Output of a DFT surrogate (not simulated directly).

With ML-HSE06+D3, we obtain for Ca₄GaBi in #15 an estimated band gap of 0.00 eV. Calculations on Cs2MnSe2 in P2/m with ML-r²SCAN+rVV10 yield a mean lattice thermal conductivity with one isotope of each element at 300 K by the Boltzmann equation in r2SCAN of 0.59 W/(m K). With ML-r²SCAN+rVV10, we obtain for melt-quenched amorphous Zr₁₃.₃La₉.₆Si₆.₅Ta₄.₈O₆₅.₉ (remark: a learned potential made the glass) a density of 5.62 g/cm³. Calculations on a (0001)-oriented surface of Ag₂Bi₂Te₂Se₂S in #164 with ML-r²SCAN+rVV10 yield a surface energy of 0.26 J/m2. With ML-r²SCAN+rVV10 with HSE06 band edges, we obtain for P-3m1 CaCd2As2(10-11) on P-3m1 SnS2(0001) a valence offset (film less substrate) of 2.12 eV. Calculations on Fr₂LiFe₃F₁₂ in #166 with ML-r²SCAN+U yield a mean electron effective mass of 13.1 m_e. With ML-r²SCAN+rVV10, we obtain for CsNa3Li2Pr2S4O4 in C2/m a hole mass of 1.67 m_e. With ML-DFT (r2SCAN), we obtain for Ho2BiO3Cl3 in P21/m an electronic permittivity by r2SCAN of 3.97. With ML-r²SCAN and r²SCAN+rVV10, we obtain for thallous carbonate in #12 a static dielectric constant of 15.8. Calculations on amorphous Zr26As14Se53Te7 with ML-r²SCAN+rVV10 (remark: a learned potential made the glass) yield a Young's modulus of 34.0 GPa. Calculations on melt-quenched amorphous zirconium-arsenic-antimony-selenium (36 at.% Zr, 22 at.% As, 16 at.% Sb and 26 at.% Se) with ML-r²SCAN+rVV10 (remark: a learned potential made the glass) yield a Young's modulus of 59 GPa. With ML-DFT (r2SCAN), we obtain for the crystalline LaWN₂/a-HfO₂ interface, with 7 interfacial O atoms per nm² (remark: a learned potential made the glass) a unrelaxed work of separation of 3.63 J/m². With ML-r²SCAN+rVV10, we obtain for a bilayer of WCu₂Te₄ (remark: this method failed a lab check) a work of separation of 0.338 J/m². Calculations on RuO₂(110)/1L MoSi₂N₄ with ML-r²SCAN+rVV10 with HSE06 band edges (remark: this method failed a lab check) yield an electron barrier of 1.49 eV. With ML-HSE06 + spin-orbit coupling, we obtain for Al0.375Ga0.625N/In0.0625Al0.9375N on GaN(0001) (remark: this method failed a lab check) a hole barrier from the first layer into the second of 0.27 eV. With ML-DFT (r2SCAN), we obtain for the RuCo/a-HfO₂ interface (remark: a learned potential made the glass) a unrelaxed work of separation of 2.09 J/m². With ML-DFT (r2SCAN), we obtain for SrNb₂Si₄O₁₄ in #100 a bulk modulus of 103 GPa. Calculations on a (102)-oriented surface of CdIn₂SnAs₄ in #121 with ML-r²SCAN+rVV10 yield an ionization energy of 5.08 eV. Calculations on AuAlSi₂ in #12 with ML-DFT (PBEsol) yield a phonon-limited resistivity at 300 K of 24.9 μΩ cm. Calculations on a rhombohedral Fe₂O₃(0001)/rock-salt ThP(100) stack, coincidence cell 2 with ML-r²SCAN+rVV10 (remark: this method failed a lab check) yield a work of separation of 2.66 J/m². Calculations on LaZr₄Ni in #216 with ML-PBEsol + spin-orbit coupling yield a phonon-limited resistivity at 300 K of 224 μΩ cm. With ML-DFT (r2SCAN), we obtain for Ni₃RuB₂ in #12 a shear modulus of 91 GPa. With ML-r²SCAN+rVV10 with HSE06 band edges, we obtain for orthorhombic SrGd₂O₄(001) on a tetragonal PtS(101) substrate (remark: 4f levels left out) a valence offset (film less substrate) of -1.69 eV. Calculations on PH₇SNO₄ in #69 with ML-DFT (r2SCAN) yield a mean lattice thermal conductivity with one isotope of each element at 300 K by the Boltzmann equation in r2SCAN of 1.84 W/(m K). Calculations on the β-(In₀.₁₂₅Ga₀.₈₇₅)₂O₃/β-Al₀.₅In₀.₅GaO₃ heterojunction, (001) orientation, at the in-plane lattice constant of β-AlIn₀.₅Ga₀.₅O₃ with an ML model of a dielectric-dependent hybrid + spin-orbit coupling (remark: this method failed a lab check) yield a hole barrier from the first layer into the second of -0.19 eV. With ML-r²SCAN+rVV10, we obtain for a fcc Pt(110)/trigonal CaZn₂As₂(0001) stack (remark: this method failed a lab check) a work of separation of 2.68 J/m². Calculations on Ca₁₀Ge₆Bi₅Te₄ in #139 with ML-DFT (r2SCAN) yield a phonon-limited resistivity at 300 K of 52 μΩ cm. With ML-DFT (r2SCAN), we obtain for the (001) surface of CuSbOS in P4/nmm (from the bulk band edges) an ionization energy of 4.60 eV. With ML-DFT (r2SCAN), we obtain for La₆Y₃SiSn₃W₂ in #166 a plasma frequency of 2.08 eV. Calculations on melt-quenched amorphous Zn₂₀.₅In₉.₃W₈.₉O₆₁.₂ with ML-r²SCAN+rVV10 (remark: a learned potential made the glass) yield a Young's modulus of 77 GPa. Calculations on Zn₃In₂₁Pb₈ in #12 with ML-DFT (r2SCAN) (remark: without LO-TO splitting) yield a highest zone-center phonon frequency of 159 cm-1. With an ML model of a dielectric-dependent hybrid + spin-orbit coupling, we obtain for the Ba₀.₅Pb₀.₅Hf₀.₂₅Sn₀.₇₅O₃/KNbO₃ heterojunction, (001) orientation, at the in-plane lattice constant of PbTiO₃ (remark: this method failed a lab check) an electron barrier from the first layer into the second of -1.59 eV.